{"compound": "Pr3Ge2O7F3", "space_group": "P21", "method": "ML-DFT (r2SCAN)", "lattice contribution to the static dielectric constant": 9}
{"compound": "ZnTe2S6", "space_group": "P1", "method": "ML-r2SCAN and HSE06", "lattice contribution to the static dielectric constant": 7}
{"compound": "TlIn3S5", "space_group": "C2/m", "method": "ML-r2SCAN and HSE06", "lattice contribution to the static dielectric constant": 19}
{"compound": "FeBe2Si4SbAs3", "space_group": "Pnnm", "method": "ML-DFT (r2SCAN)", "lattice contribution to the static dielectric constant": 3.1}
{"compound": "CaSe (calcium selenide)", "space_group": "Fm-3m", "method": "ML-r2SCAN and r2SCAN+rVV10", "lattice contribution to the static dielectric constant": 6}
{"compound": "Ag2Al5Li3Na10As10", "space_group": "P21/c", "method": "ML-DFT (r2SCAN)", "lattice contribution to the static dielectric constant": 8}
{"compound": "bismuth silver oxide BiAgO2", "space_group": "C2", "method": "ML-DFT (r2SCAN)", "lattice contribution to the static dielectric constant": 13}
{"compound": "ZrMo2O8 (zirconium molybdate)", "space_group": "C2/m", "method": "ML-r2SCAN and r2SCAN+rVV10", "lattice contribution to the static dielectric constant": 12}